A fitted model's guesses for known or invented materials:

When orthorhombic Y₃Sc₂Zn₆Ga₄Si₅ (Cmcm) is calculated with ML-r²SCAN, the lowest principal unscreened plasma frequency is 2.11 eV.

We ran ML-r2SCAN+rVV10 on triclinic In₂PVTe₆ (P1) and found that its abs(P(EF)) is 16.4 %.

When trigonal Gd₃C₂Se (P3̄m1) is calculated with ML-r²SCAN, the energy of the lowest non-ferromagnetic order relative to the ferromagnetic state is 1 meV per magnetic atom.

When triclinic Co₂Sb₂O₅ (P1̄) is calculated with ML-r2SCAN+U and HSE06, the ionic contribution to the dielectric constant is 7.0.

When orthorhombic V₂Sn₅Co (Amm2) is calculated with ML-r²SCAN, the bulk-to-shear modulus ratio is 1.62.

We ran ML-r2SCAN+rVV10 on orthorhombic CsLaSiS₄ (P2₁2₁2₁) and found that its F_vib including zero-point energy at 1000 K is -379 meV per atom.

We ran ML-r²SCAN on monoclinic Hf₃Zr₁₂As₂Ir₂ (P2₁) and found that its average interband dielectric loss factor ε″ over the 800–2500 nm band is 47.2.

We ran ML-r2SCAN+U on monoclinic SrMgUTeO₈ (P2₁/c) (T = 300 K) and found that its lattice thermal diffusivity (D_lat) is 1.28 mm²/s.

We ran ML-r²SCAN on SrTmNiAs2 (I-4m2) and found that its elastic anisotropy index Aᵁ is 0.87.

We ran ML-r²SCAN on hexagonal Zr₆AuSe₂ (P6̄2m) and found that its R(450 nm) is 51.8 %.

We ran ML-r²SCAN on monoclinic RhPAs₄ (P2₁/c) and found that its min. plasma freq. is 0.76 eV.

We ran ML-HSE06 + SOC on the Zn₀.₅Cd₀.₅Se–Zn₀.₁₂₅Cd₀.₈₇₅Te₀.₃₇₅Se₀.₆₂₅ heterointerface, pseudomorphic on GaAs(001) and found that its estimated energy gap of Zn₀.₁₂₅Cd₀.₈₇₅Te₀.₃₇₅Se₀.₆₂₅ is 1.02 eV.